# Neural-network predictions for known or invented materials (not simulated directly)

According to ML-r2SCAN+rVV10, I4/mmm WSi2(110) deposited on R-3m Ge4As2Te7(0001) has a closest atomic contact across the interface of 2.7 angstrom.

According to ML-r²SCAN, Sr5Cu2Sn4 [C2/m] has a solar-weighted absorptance of an optically thick sample of 51 %.

According to ML-r2SCAN+rVV10 shifted to the HSE06 gap, N22Rb12S [P21] has an absorption threshold for vertical transitions at α = 1 μm⁻¹ of 2.2 eV.

According to ML-r²SCAN, Y4Zr2Ga7Cu2Ni4 [Fm-3m, no. 225] has a spectral reflectance R(λ) at 650 nm of 55 %.